* ScNiSi on an InGaAs₂(110) substrate: ML-r2SCAN with HSE06 band edges (remark: this method failed a lab check) electron Schottky barrier -0.22 eV
* melt-quenched amorphous As–Sb–Se (14 at.% As, 14 at.% Sb and 72 at.% Se): an ML model of a learned potential dens. 4.62 g cm⁻³
* rhombohedral Zr₁₃Sc₂Tl₆FeOs₈ (space group R-3): ML-r²SCAN B_0 142 GPa
* tetragonal NbOBr₂Cl (space group P-42₁m), neutral vacant Br site, at the Br-rich extreme: ML-r²SCAN defect formation energy 2.36 eV